Machine-learning estimates, not calculations

Within ML-HSE06, P on Hf's site next to Se on O's site in monoclinic HfO2 [P21/c] (remark: shallow levels aren't counted) is found to have a charge-state transition level (+/3+) under the CBM of 4.04 eV.